* orthorhombic Ti4NbO5 (Pmmn): ML-r2SCAN meta-GGA bulk modulus 219 GPa
* Si22.8B4.5Hf4.5Y2.8O65.5 glass: ML-r2SCAN meta-GGA (remark: a learned potential made the glass) εs 5.7
* Ra2Al2WO8 (I-4): ML-r2SCAN meta-GGA ε(0) 9
* (110) orthorhombic Hf4AlGaN2 surface (Pmmn): ML-r2SCAN meta-GGA surface energy σ 1.8 J/m^2